Surrogate-model predictions

I4/mmm indium(101)/P4/nmm Ta$_{2}$Se(001) stack by surrogate r²SCAN+rVV10 => ideal work of separation 0.55 J m-2
Pm$\bar{3}$m FeNi$_{3}$(111)/Pca2$_{1}$ PtGeSe(100) stack by surrogate r²SCAN+rVV10 (remark: this method failed a lab check: work of separation) => ideal work of separation 2.56 J m-2
R$\bar{3}$m arsenic(0001)/R$\bar{3}$c sodium nitrate (0001) stack by surrogate r²SCAN+rVV10 (remark: this method failed a lab check: work of separation) => ideal work of separation 0.2 J m-2
P$\bar{6}$m2 tungsten carbide (11$\bar{2}$0)/R$\bar{3}$m La$_{2}$GeI$_{2}$(0001) stack by surrogate r²SCAN+rVV10 (remark: this method failed a lab check: work of separation) => ideal work of separation 0.57 J m-2
P$\bar{6}$m2 tantalum nitride (10$\bar{1}$0)/Fm$\bar{3}$m Co$_{2}$MnSi(111) stack by surrogate r²SCAN+rVV10 => ideal work of separation 2.95 J m-2
I4/mmm K$_{2}$MgH$_{4}$(001)/P4/nmm thulium oxyiodide (001) stack by surrogate r²SCAN+rVV10 => ideal work of separation 0.19 J m-2
Pm$\bar{3}$n niobium-tin(111)/Fd$\bar{3}$m silicon(111) stack by surrogate r²SCAN+rVV10 (remark: this method failed a lab check: work of separation) => ideal work of separation 3.69 J m-2
I$\bar{4}$2m copper cadmium germanium selenide (001)/I4/mcm rubidium azide (112) stack by surrogate r²SCAN+rVV10 => ideal work of separation 0.43 J m-2
P21/m MoTe2(001) on Pbcn Mo2C(101) by surrogate r²SCAN+rVV10 => ideal work of separation 1.85 J m-2
C2/m niobium diantimonide (001)/Pnma titanium monosilicide (110) stack by surrogate r²SCAN+rVV10 => ideal work of separation 2.95 J m-2
R$\bar{3}$c LaCuO$_{3}$(11$\bar{2}$0)/R$\bar{3}$m boron suboxide (01$\bar{1}$2) stack by surrogate r²SCAN+rVV10 (remark: this method failed a lab check: work of separation) => ideal work of separation 3.91 J m-2
Cmcm Zr$_{3}$AlN(021)/Fm$\bar{3}$m sodium bromide (110) stack by surrogate r²SCAN+rVV10 (remark: this method failed a lab check: work of separation) => ideal work of separation 0.79 J m-2
P4$_{2}$/mnm tin dioxide (100)/Pnma calcium zirconate (001) stack by surrogate r²SCAN+rVV10 => ideal work of separation 2.4 J m-2
I$\bar{4}$2d copper aluminum diselenide (101)/I$\bar{4}$2d copper indium sulfide (101) stack by surrogate r²SCAN+rVV10 => ideal work of separation 1.26 J m-2
Fm-3m Rb2Se(111) on Cmcm CsCuO(110) by surrogate r²SCAN+rVV10 => ideal work of separation 0.38 J m-2
Fd$\bar{3}$m YPt$_{2}$(110)/P2$_{1}$/c Pt$_{5}$Se$_{4}$(001) stack by surrogate r²SCAN+rVV10 => ideal work of separation 1.98 J m-2
P4/mmm TiAlN$_{2}$(001) [rock salt (100)]/P$\bar{3}$m1 SrMg$_{2}$Sb$_{2}$(0001) stack by surrogate r²SCAN+rVV10 (remark: this method failed a lab check: work of separation) => ideal work of separation 1.07 J m-2
P4$_{2}$/mnm dititanium nitride (111)/I4/mmm indium(101) stack by surrogate r²SCAN+rVV10 => ideal work of separation 2.44 J m-2
P6$_{3}$/mmc cobalt(0001)/Pm$\bar{3}$m yttrium hexaboride (111) stack by surrogate r²SCAN+rVV10 => ideal work of separation 3.05 J m-2
P6$_{3}$/mmc hafnium(10$\bar{1}$0)/R$\bar{3}$m magnesium cyanamide (01$\bar{1}$2) stack by surrogate r²SCAN+rVV10 (remark: this method failed a lab check: work of separation) => ideal work of separation 1.79 J m-2
Im$\bar{3}$m vanadium(110)/R$\bar{3}$m KPrO$_{2}$(10$\bar{1}$4) stack by surrogate r²SCAN+rVV10 (remark: this method failed a lab check: work of separation) => ideal work of separation 1 J m-2
P$\bar{6}$m2 zirconium monotelluride (10$\bar{1}$0)/Fm$\bar{3}$m sodium chloride (110) stack by surrogate r²SCAN+rVV10 (remark: this method failed a lab check: work of separation) => ideal work of separation 0.27 J m-2
P6$_{3}$/mmc hafnium(0001)/P6$_{3}$/mmc ruthenium(0001) stack by surrogate r²SCAN+rVV10 => ideal work of separation 5.42 J m-2
Pa$\bar{3}$ palladium diarsenide (110)/Im$\bar{3}$m iron(110) stack by surrogate r²SCAN+rVV10 => ideal work of separation 2.8 J m-2